{"formula": "InSb(110) deposited on Cu2O(110)", "xc": "ML-r²SCAN+rVV10 with HSE06 band edges", "valence band offset Ev(film) − Ev(substrate) [eV]": 0.84}
{"formula": "I4/mmm Ca4Bi2O(001) on Fm-3m NaI(100)", "xc": "ML-r²SCAN+rVV10 with HSE06 band edges", "valence band offset Ev(film) − Ev(substrate) [eV]": 3.01}
{"formula": "Pnma LaFeO3(100) on Imma SiB3(110)", "xc": "ML-r²SCAN+rVV10 with HSE06 band edges", "valence band offset Ev(film) − Ev(substrate) [eV]": -1.90}
{"formula": "SrMg2As2(10-11) deposited on In2O3(110)", "xc": "ML-r²SCAN+rVV10 with HSE06 band edges", "valence band offset Ev(film) − Ev(substrate) [eV]": 2.61}
{"formula": "NaF(100) deposited on CsICl2(01-12)", "xc": "ML-r²SCAN+rVV10 with HSE06 band edges", "valence band offset Ev(film) − Ev(substrate) [eV]": -1.74}
{"formula": "Ho2O2Se(0001) deposited on PbSe(110), coincidence cell 3", "xc": "ML-r²SCAN+rVV10 with HSE06 band edges", "remark": "4f levels left out", "valence band offset Ev(film) − Ev(substrate) [eV]": -0.37}
{"formula": "FeSi(110) deposited on GaAs(110)", "xc": "ML-r²SCAN+rVV10 with HSE06 band edges", "valence band offset Ev(film) − Ev(substrate) [eV]": 0.05}
{"formula": "Ga2AsP(100) [zincblende (110)] deposited on Ba3Nb2O8(01-12), coincidence cell 2", "xc": "ML-r²SCAN+rVV10 with HSE06 band edges", "valence band offset Ev(film) − Ev(substrate) [eV]": 3.46}